Estimates, from a fitted model

Columns: ML-estimated lattice constant c [Å]; ML-estimated Debye temperature [kelvins]; ML-estimated rigidity [GPa]; ML-estimated bulk modulus [GPa]; ML-estimated total thermal conductivity [W/m·K]
LaMn2Ca3O8 (I4/mmm, No. 139) | 17.2, 500, 72, 133, 2.28
Se4Mn0.98Ge0.0594Cu2.05Sn0.9306 (I-42m, No. 121) | 11.3, 220, 20.4, 58, 2.22
HfN3Pr3S2 (R-3, No. 148) | 16.4, 310, 55, 99, 2.67
P63/mmc Zr2TlN | 15.0, 330, 71, 153, 19.5
I-42d Li0.17Ag0.83InSe2 | 11.8, 170, 13.8, 43.2, 0.82
TaSe1.65S0.35 (P63/mmc, No. 194) | 18.1, 200, 28.0, 49.1, 5.3
LaV0.94Nb0.06O4 (I41/a, No. 88) | 11.7, 400, 45.3, 110, 4.09
HfPr3Sb5 (P63/mcm, No. 193) | 6.3, 230, 38.4, 71, 7.9